Calculated results with some random noise added

Calculations on Be on In's site next to Zn on In's site in zinc-blende InP (F-43m) with approximate DFT-HSE06 (remark: the host may rearrange around Be_In–Zn_In(0)) yield a binding energy of the complex (Be_In (q = -1) + Zn_In (q = -1) + 2 h⁺ → (Be_In–Zn_In) (q = 0), positive if bound) of 0.42 eV.

With approximate DFT-HSE06, we obtain for Ga_Si–Ge_Si in low quartz (SiO2) a binding energy of the complex (Ga_Si (q = -1) + Ge_Si (q = 0) → (Ga_Si–Ge_Si) (q = -1), positive if bound) of -0.02 eV.

Calculations on F_O–Y_Sn in α-SnO with approximate DFT-HSE06 (remark: F_O–Y_Sn(0) has rearranged away from the named sites) yield a binding energy of the complex (neutral pair from neutral constituents, positive if bound) of 0.72 eV.

With approximate DFT-HSE06, we obtain for Ca_Hf–F_O in monoclinic HfO2 (P21/c) (remark: the host may rearrange around Ca_Hf(0)) a binding energy of the complex (neutral pair from neutral constituents, positive if bound) of 5.04 eV.

With approximate DFT-HSE06, we obtain for Sc_Hf–W_Hf in HfZrO4 (Pc) (ordered alloy structure) a binding energy of the complex (Sc_Hf (q = -1) + W_Hf (q = 0) → (Sc_Hf–W_Hf) (q = -1), positive if bound) of 0.11 eV.

With approximate DFT-HSE06, we obtain for Zn_Ga–H_i in InGaZnO4 (P2/m) (ordered alloy structure) a binding energy of the complex (Fermi level at the conduction band minimum, positive if bound) of 0.67 eV.

Calculations on B_Ga–H_i in wurtzite GaN with approximate DFT-HSE06 yield a binding energy of the complex (B_Ga (q = 0) + H_i (q = +1) → (B_Ga–H_i) (q = +1), positive if bound) of 1.5 eV.

Calculations on Si_Ge–Si_Ge in Ge-I with approximate DFT-HSE06 yield a binding energy of the complex (Fermi level at the conduction band minimum, positive if bound) of -0.15 eV.

With approximate DFT-HSE06, we obtain for B_N–C_N in h-BN a binding energy of the complex (B_N (q = 0) + C_N (q = -1) → (B_N–C_N) (q = -1), positive if bound) of -0.04 eV.

Calculations on Cl_Te–Cl_Te in zinc-blende ZnTe with approximate DFT-HSE06 (remark: the host may rearrange around Cl_Te–Cl_Te(0)) yield a binding energy of the complex (neutral pair from neutral constituents, positive if bound) of 2.18 eV.

With approximate DFT-HSE06, we obtain for C on O's site next to La on Al's site in alpha-Al2O3 (R-3c) (remark: C_O–La_Al(+4) may not be converged; the host may rearrange around C_O–La_Al(+4); C_O(+4) may not be converged) a binding energy of the complex (C_O (q = +4) + La_Al (q = 0) → (C_O–La_Al) (q = +4), positive if bound) of 2.42 eV.

With approximate DFT-HSE06, we obtain for Sn_In–O_i in bixbyite In2O3 (Ia-3) a binding energy of the complex (neutral pair from neutral constituents, positive if bound) of -0.45 eV.

With approximate DFT-HSE06, we obtain for B_Si–P_Si in 4H-SiC a binding energy of the complex (neutral pair from neutral constituents, positive if bound) of 3.01 eV.

Calculations on Be_Ga–N_O in monoclinic Ga2O3 with approximate DFT-HSE06 yield a binding energy of the complex (Fermi level at the conduction band minimum, positive if bound) of -1.04 eV.

With approximate DFT-HSE06, we obtain for V_Ca–V_Ca in α-CaF2 (remark: v_Ca–v_Ca(-3) may not be converged) a binding energy of the complex (V_Ca (q = -2) + V_Ca (q = -1) → (V_Ca–V_Ca) (q = -3), positive if bound) of -0.47 eV.

Calculations on Mg on Al's site next to a vacancy of N in wurtzite AlN (P63mc) with approximate DFT-HSE06 yield a binding energy of the complex (neutral pair from neutral constituents, positive if bound) of 5.28 eV.